compound	method	unrelaxed W_sep [J/m2]
Mo(110)/monolayer α-In2Se3 (tetrahedral In down) junction	ML-r2SCAN+rVV10	5.17
Re(10-10)/monolayer InSe junction	ML-r2SCAN+rVV10	4.04
Sb(01-12)/monolayer α-In2Se3 (octahedral In down) junction	ML-r2SCAN+rVV10	0.36
monolayer PtS2 on Cu(110)	ML-r2SCAN+rVV10	1.43
VTe2/monolayer MoSi2N4 junction	ML-r2SCAN+rVV10	0.29
NbC(100)/monolayer Sb2Te3 junction	ML-r2SCAN+rVV10	0.68
CoSi2(111)/monolayer GaTe junction	ML-r2SCAN+rVV10	0.33
NiTe2/monolayer phosphorene junction	ML-r2SCAN+rVV10	0.34
Al(110)/monolayer PtS2 junction	ML-r2SCAN+rVV10	1.01
NbS2/monolayer BiOI junction	ML-r2SCAN+rVV10	0.25
Ag(100)/monolayer WS2 junction	ML-r2SCAN+rVV10	0.68
IrTe2/monolayer SnO junction	ML-r2SCAN+rVV10	0.32
monolayer HfSe2 on TaC(100)	ML-r2SCAN+rVV10	0.92
monolayer SnO on Mg(0001)	ML-r2SCAN+rVV10	0.30
monolayer GaSe on PdTe2	ML-r2SCAN+rVV10	0.25
TaSe2/monolayer phosphorene junction	ML-r2SCAN+rVV10	0.30